Within ML-r²SCAN, β-Ga₂O₃(2̄01) contacted by IrSn is found to have an interface energy of 1.21 J/m^2. AlGaN₂(0001̄) contacted by Ta₅Sb₄ was studied in ML-r²SCAN, where its interface energy equals 1.49 J/m^2. CdS(0001̄) contacted by Pt₃Ga was studied in ML-r²SCAN, where its interface energy equals 0.87 J/m^2. ScRu on diamond(111) was studied in ML-r²SCAN, where its interface energy equals 2.44 J/m^2.